ML estimates for real and hypothetical materials:

crystal & space group & system & functional & remark & result \\
\hline
W5GaCo2 & I4/mcm & - & ML-DFT (r2SCAN) & - & bulk elastic modulus 286 GPa \\
BaCu$_{6}$Au$_{2}$S$_{3}$ & P4mm, tetragonal & (110) slab & ML-DFT (r2SCAN) & - & specific surface energy 0.53 J/m^2 \\
SrSb2O4 & C2/m & - & ML-r²SCAN and r²SCAN+rVV10 & - & total (electronic + ionic) dielectric constant 12.9 \\
PtTe$_{2}$S$_{6}$ & C2/m, monoclinic & Fe substitutional on Pt (Fe$_{Pt}$) & ML-r²SCAN+rVV10 with HSE06 band edges & further charges may be stable & trap level E$_{t}$ − E$_{v}$ (+1/0) 0.29 eV \\
Ag$_{2}$CaF$_{4}$ & F$\bar{4}$3m, cubic & - & ML-hybrid DFT (HSE06) & - & estimated bandgap 3.36 eV \\
3C-SiC (001)/Er interface & - & - & ML-DFT (r2SCAN) & - & γ$_{int}$ 0.81 J/m^2 \\
MgZnSeS & Pna2$_{1}$, orthorhombic & - & ML-r²SCAN+rVV10 & - & bulk elastic modulus 63 GPa \\
GaP (001)/Sc$_{5}$Si$_{3}$ interface & - & - & ML-DFT (r2SCAN) & - & γ$_{int}$ -0.45 J/m^2 \\
Cu$_{5}$(HF$_{2}$)$_{2}$F$_{8}$ & C2/m, monoclinic & - & ML-r²SCAN, with HSE06's ε∞ & - & total (electronic + ionic) dielectric constant 5.86 \\
Zr21Ti3W8N48 & P21 & (11-1) surface & ML-DFT (r2SCAN) & - & valence band maximum below the vacuum level 5.24 eV \\
C$_{8}$H$_{8}$N$_{2}$Br$_{2}$ & C2/m, monoclinic & H on the N site (H$_{N}$) & ML-hybrid DFT (HSE06) & further charges may be stable & trap level E$_{t}$ − E$_{v}$ (0/-1) 3.46 eV \\
PdAgZn$_{2}$ & Fm$\bar{3}$m, cubic & neutral Pd vacancy defect (Vac$_{Pd}$), Pd-rich limit & ML-DFT (r2SCAN) & - & formation energy 1.21 eV \\
CaScRuO6 & P-31c & (11-22) surface & ML-DFT (r2SCAN) & - & work function Φ 6.09 eV \\
amorphous Zn83Sn8Mg5W4 oxide & - & - & ML-r²SCAN+rVV10 & a learned potential made the glass & mass density (ρ) 5.76 g/cm3 \\
BeSb$_{2}$ & P4$_{2}$/ncm, tetragonal & Pd substitutional on Sb (Pd$_{Sb}$), optimal growth conditions for forming the defect & ML-r²SCAN with HSE06 band edges & further charges may be stable & energy of defect formation with the Fermi level at the gap centre 2.21 eV \\
Be5Te3Se2 & I-4m2 & Sb on Te's site & ML-r²SCAN with HSE06 band edges & further charges may be stable & trap level E$_{t}$ − E$_{v}$ (0/-1) 0.77 eV \\